Formula; Space group; Theory; Bulk modulus [GPa]
SrNSiO5; Pbcm; ML-r²SCAN+U; 63
SrHfSe3; C2/c; ML-r²SCAN+rVV10; 43
ZnCuCaF6; P-31c, No. 163; ML-r2SCAN meta-GGA; 77
Rh2Mo2Zn2MgO12; Pmmn, No. 59; ML-r2SCAN meta-GGA; 137